Approximate values from a learned model for possibly hypothetical materials (not calculations).

Calculations on P4/nmm AgLaOS(001) on P-3m1 HfSe2(0001) with ML-r2SCAN+rVV10 (remark: this method failed a lab check) yield a W_sep of 0.7 J m-2.

With ML-r2SCAN+rVV10, we obtain for P4/nmm NdSF(001) on R-3m NaHoS2(10-14) (remark: this method failed a lab check) a W_sep of 1.0 J m-2.

Calculations on tetragonal Nb4O5 (100) on hexagonal InGaO3 (11-20) with ML-r2SCAN+rVV10 (remark: this method failed a lab check) yield a W_sep of 3.0 J m-2.

With ML-r2SCAN+rVV10, we obtain for tetragonal Ga2AsP (100) [zincblende (110)] on monoclinic TiS3 (001) (remark: this method failed a lab check) a W_sep of 0.3 J m-2.

With ML-r2SCAN+rVV10, we obtain for orthorhombic ZrGe2 (001) on monoclinic ZrS3 (001) (remark: this method failed a lab check) a W_sep of 0.7 J m-2.

With ML-r2SCAN+rVV10, we obtain for tetragonal TlInSe2 (110) on pyroxene-type BiGaO3 (001) (remark: this method failed a lab check) a W_sep of 0.4 J m-2.

With ML-r2SCAN+rVV10, we obtain for hexagonal BN (0001) on D03 LaMg3 (111) (remark: this method failed a lab check) a W_sep of 0.5 J m-2.

Calculations on P42/mnm TaO2(110) on Pbcn MgTe2O5(001) with ML-r2SCAN+rVV10 (remark: this method failed a lab check) yield a W_sep of 1.4 J m-2.

With ML-r2SCAN+rVV10, we obtain for cubic FeRh (110) on InSe (0001) [P-6m2] (remark: this method failed a lab check) a W_sep of 1.0 J m-2.

With ML-r2SCAN+rVV10, we obtain for tetragonal TiAlN2 (001) [rock salt (100)] on zircon-type TaBO4 (100) (remark: this method failed a lab check) a W_sep of 1.8 J m-2.

Calculations on tetragonal AgIn5Se8 (001) on cubic LaSe (100) with ML-r2SCAN+rVV10 (remark: this method failed a lab check) yield a W_sep of 1.3 J m-2.

Calculations on trigonal SnSe2 (0001) on hexagonal AlN (10-10) with ML-r2SCAN+rVV10 (remark: this method failed a lab check) yield a W_sep of 0.7 J m-2.

With ML-r2SCAN+rVV10, we obtain for tetragonal Ba3In2O6 (001) on tetragonal AgAlS2 (101) (remark: this method failed a lab check) a W_sep of 1.1 J m-2.

With ML-r2SCAN+rVV10, we obtain for tetragonal BaTiO3 (100) on tetragonal Cu2ZnGeSe4 (001) (remark: this method failed a lab check) a W_sep of 0.9 J m-2.

With ML-r2SCAN+rVV10, we obtain for cubic HfRu (110) on tetragonal CdZnTe2 (112) [zincblende (110)] (remark: this method failed a lab check) a W_sep of 2.0 J m-2.

Calculations on cubic RbMnF3 (100) on cubic NaCl (110) with ML-r2SCAN+rVV10 (remark: this method failed a lab check) yield a W_sep of 0.6 J m-2.